Approximate values from a learned model for possibly hypothetical materials (not calculations).

Calculations on tetragonal YPt3Si (I4mm) with ML-r²SCAN yield an estimated band gap with spin-orbit coupling of 0.00 eV. With ML-HSE, we obtain for cubic B3ScO6 (Ia-3) an estimated band gap with spin-orbit coupling of 6.13 eV. Calculations on monoclinic K3LiZn2Ge2 (Pm) with ML-HSE yield an estimated band gap with spin-orbit coupling of 0.70 eV. With ML-HSE, we obtain for rhombohedral Ag2Nb4O11 (R-3c) an estimated band gap with spin-orbit coupling of 3.50 eV.